# Estimates from a network trained on simulations for known or invented materials

Crystal	Symmetry	Theory	Result
rhombohedral HfLi2TeO6	R-3	ML-r²SCAN	hole effective mass mh* 2.64 m₀
orthorhombic SnSr2Sb2	Ibam	ML-r²SCAN+rVV10	hole effective mass mh* 0.50 m₀
monoclinic Cd4Te3P4Se9	P21	ML-r²SCAN+rVV10	hole effective mass mh* 1.31 m₀
Cs2SeS2	Cmc21	ML-r²SCAN+rVV10	hole effective mass mh* 3.9 m₀
B15H21ClO2	P2/c	ML-r²SCAN+rVV10	hole effective mass mh* 14.9 m₀
orthorhombic Cs2GeAs2	Ibam	ML-r²SCAN+rVV10	hole effective mass mh* 0.94 m₀
Pb16RhTi15O48	P422	ML-r²SCAN	hole effective mass mh* 5.5 m₀
rhombohedral Co8Mn3ZnO16	R3m	ML-r²SCAN	hole effective mass mh* 7.8 m₀
orthorhombic AlGaSe3	Cmc21	ML-r²SCAN+rVV10	hole effective mass mh* 0.88 m₀
orthorhombic SnNiTl4Ta2S8	Fddd	ML-r²SCAN+rVV10	hole effective mass mh* 1.88 m₀
orthorhombic Mg3TeSe2	Cmc21	ML-r²SCAN+rVV10, without spin-orbit coupling, averaged at 300 K, over all directions	average hole effective mass 1.43 m₀
orthorhombic InNb2Li3Sr4O12	Pmma	ML-r²SCAN	hole effective mass mh* 2.85 m₀